Surrogate-model predictions

NiAl(110)/CaAg(010) stack; estimated r2SCAN+rVV10; work of separation: 1.9 J/m2